ML estimates for known or invented materials (not calculations)

Calculations on PtCoFeCrV2 (I4/mmm) with ML-r2SCAN yield an enthalpy of formation of -0.18 eV per atom.
With ML-r2SCAN+rVV10, we obtain for Y2Ga4Ag4Se3S8 (C2221) an electron band mass of 0.267 m_0.
Calculations on the strontium gallium bromide SrGa2Br8 (P2/c) with ML-r2SCAN+rVV10 yield a hole effective mass mp* of 4.6 m_0.
With ML-r2SCAN+rVV10, we obtain for the (001) surface of Si2Te3 (C2) an ionization potential (IP) of 5.45 eV.
Calculations on CaZn3Si2Ag2Sn8 (P6/mmm) with ML-r2SCAN yield a bulk modulus K of 57 GPa.
With ML-r2SCAN, we obtain for Zn4O2NF (Pc) a bulk modulus K of 114 GPa.
With ML-r2SCAN+U, we obtain for ZnV2Mn5P4O20 (P2_1/c) a predicted band gap of 1.50 eV.
Calculations on In0.125Al0.625Ga0.25N/In0.125Al0.375Ga0.5N on Al0.1875Ga0.8125N(10−10) with ML-HSE06 + spin-orbit coupling (remark: this method failed a lab check) yield a valence band offset Ev(In0.125Al0.625Ga0.25N) − Ev(In0.125Al0.375Ga0.5N) of -0.20 eV.